Calculated results with some random noise added

According to approximate DFT-HSE06, La on Hf's site next to Nb on Hf's site in monoclinic HfO2 in P21/c has a binding energy (positive if they attract) (Fermi level at the conduction band's bottom) of -0.14 eV.

At the approximate DFT-HSE06 level, a complex of a Ge atom occupying an Al lattice site and a C atom occupying an Al lattice site (Ge_Al–C_Al) in sapphire (aluminum oxide) (remark: C_Al–Ge_Al(-2) has rearranged away from the named sites; the host may rearrange around C_Al–Ge_Al(-2)) shows a binding energy (positive if they attract) (C_Al(-1) + Ge_Al(-1) → C_Al–Ge_Al(-2)) of 1.98 eV.

At the approximate DFT-HSE06 level, a complex of a vacant Si site and a Sc atom occupying a Si lattice site (Va_Si–Sc_Si) in 4H-silicon carbide in P63mc (remark: Sc_Si–v_Si(0) can rearrange into a lower defect; the host may rearrange around Sc_Si–v_Si(0); Sc_Si–v_Si(-1) can rearrange into a lower defect; Sc_Si–v_Si can rearrange into a lower defect) shows a transition level above valence band (0/-1) of 1.15 eV.